* monoclinic Fe₇V₄TiO₂₀ (P2₁/c): ML-HSE06 estimated band gap 1.31 eV
* Al3Tl3Te4Se2 (P3m1): ML-HSE06 estimated band gap 1.13 eV
* Sr4FeWO8 (C2/m): ML-HSE06 estimated band gap 1.53 eV
* cubic NbCs₃Se₄ (I-43m): an ML model of an optimally tuned hybrid with spin-orbit coupling estimated band gap 3.76 eV